PdSeO3 (P21/m), interstitial H
functional: ML-r2SCAN+rVV10 with HSE06 band edges
remark: further charges may be stable
E(0/−) - E_VBM: 1.9 eV

pirquitasite (silver zinc tin sulfide) (I-4, tetragonal), gallium atom occupying a tin lattice site (Ga_Sn)
functional: ML-HSE
remark: further charges may be stable
E(0/−) - E_VBM: 0.1 eV